Machine-learning estimates, not calculations

* R-3c Al2O3(0001) on R-3c IrF3(0001): ML-estimated r2SCAN+rVV10 work of interfacial separation 2.8 J/m²
* interface between Rh(001) and pseudobrookite-structured Ta3N5(110): ML-estimated r2SCAN+rVV10 (remark: this method failed its lab check) work of separation (WoS) 2.5 J/m²
* Cmcm ZrTe5(010) on R3m InSe(0001): ML-estimated r2SCAN+rVV10 (remark: this method failed a lab check: work of separation) work of interfacial separation 0.2 J/m²
* Fddd RuGa2(111) covered by Im-3m Cr(110): ML-estimated r2SCAN+rVV10 (remark: this method failed a lab check: work of separation) work of interfacial separation 3.1 J/m²
* Fddd Sc2Te3(001) covered by Fm-3m Au(110): ML-estimated r2SCAN+rVV10 (remark: this method failed a lab check: work of separation) work of interfacial separation 1.2 J/m²
* I4/mcm CoSn2(110) covered by Im-3m Fe(100): ML-estimated r2SCAN+rVV10 work of interfacial separation 2.6 J/m²
* P6/mmm ScB2(10-11) covered by P6/mmm TaB2(10-11): ML-estimated r2SCAN+rVV10 work of interfacial separation 5.6 J/m²
* R-3c InBO3(10-14) covered by Im-3m Fe(110): ML-estimated r2SCAN+rVV10 (remark: this method failed a lab check: work of separation) work of interfacial separation 1.6 J/m²